trigonal ScIrF6 (P-31c) by ML-r²SCAN+rVV10 => shear modulus 27.5 GPa
monoclinic Sc2O3 (C2/m), neutral oxygen-site vacancy, O-rich chemical potentials by ML-r²SCAN => formation energy 6.63 eV
rhombohedral NaIn26As26Br (R3m) by ML-HSEsol => formation energy -0.32 eV per atom
monoclinic Dy2S3Ge4 (P21/c), (110) surface plane by ML-r²SCAN => work function 4.18 eV
β-Al0.25In0.5Ga1.25O3/β-Ga2O3 interface, coherently strained to (010)-oriented β-Al0.25In0.25Ga1.5O3 by an ML model of a dielectric-dependent hybrid + spin-orbit coupling (remark: this method failed a lab check) => electron barrier from the first layer into the second 0.25 eV
monoclinic CuInZrTe4 (P2/m), (100) surface plane by ML-r²SCAN+rVV10 => work function 5.05 eV
Zn0.5625Mg0.4375Se/AlAs0.75Sb0.25 interface, coherently strained to (001)-oriented GaAs by ML-HSE06 + spin-orbit coupling (remark: this method failed a lab check) => hole barrier from the first layer into the second -1.36 eV
orthorhombic TlIO3 (Pnma) by ML-r²SCAN => shear modulus 12.1 GPa
amorphous 40ZrO2·38HfO2·22PbO by ML-r²SCAN+rVV10 (remark: a learned potential made the glass) => Young's modulus 100 GPa
CoW/a-HfO2 interface by ML-r²SCAN (remark: a learned potential made the glass; this method failed a lab check) => effective work function 4.13 eV
tetragonal Sc2Ga4AgSn4B (P4mm) by ML-r²SCAN => shear modulus 25.2 GPa
orthorhombic BaMo2O7 (Cmc21) by ML-r²SCAN => electronic permittivity by r2SCAN 4.59
Na2Nb2MoS6 (P1), Nb vacancy by ML-DD-RSH-CAM (remark: further charges may be stable) => transition level above valence band (0/-1) 0.50 eV
PtSbF10 (P21/c) by ML-r²SCAN+U+rVV10 (remark: without LO-TO splitting) => highest zone-center phonon 766 cm⁻¹
amorphous As13Sb13Te74 by an ML model of a learned potential => density 5.87 g/cm³
monoclinic Na3Y4AgTe4S4 (C2/m) by ML-r²SCAN => shear modulus 24.0 GPa